# ML estimates for known or invented materials (not first-principles results)

[ML-r2SCAN] cubic LiRh3 (Pm-3m): room-temperature resistivity = 12.1 micro-ohm cm
[ML-PBEsol] Hf3Zn2Os2Pd4O17 (I4/m): room-temperature resistivity = 70 micro-ohm cm
[ML-r2SCAN] orthorhombic Ti3Ir3Pd3O7 (Imma): room-temperature resistivity = 30.3 micro-ohm cm
[ML-r2SCAN] tetragonal La3AgAu2 (P4/mmm): room-temperature resistivity = 37.0 micro-ohm cm
[ML-r2SCAN] CrNiPt (Imm2): room-temperature resistivity = 30.5 micro-ohm cm
[ML-PBEsol+SOC] tetragonal Ti2WHg (P4/mmm): room-temperature resistivity = 28.3 micro-ohm cm
[ML-r2SCAN] trigonal LaBa2 (P-3m1): room-temperature resistivity = 93 micro-ohm cm
[ML-PBEsol] hexagonal Mn3TcTe6S2 (P6_222): room-temperature resistivity = 159 micro-ohm cm
[ML-r2SCAN] Zr2YInC2 (P63/mmc): room-temperature resistivity = 23.3 micro-ohm cm
[ML-r2SCAN] tetragonal Mg3Ag7Hg2 (P4/mmm): room-temperature resistivity = 6.5 micro-ohm cm
[ML-PBEsol] tetragonal TiCr2CoB6 (I4mm): room-temperature resistivity = 27.6 micro-ohm cm
[ML-PBEsol+SOC] cubic ScSnIrPt (Fd-3m): room-temperature resistivity = 36.9 micro-ohm cm
[ML-r2SCAN] Ca9Si8Ge4Au3 (P-3m1): room-temperature resistivity = 58 micro-ohm cm
[ML-r2SCAN] trigonal SrZn5Pt9Au7 (P-3): room-temperature resistivity = 17.5 micro-ohm cm
[ML-PBEsol] monoclinic AlZn7Te2Ir (Cm): room-temperature resistivity = 51 micro-ohm cm
[ML-r2SCAN] Ti6CO8 (C2/c): room-temperature resistivity = 86 micro-ohm cm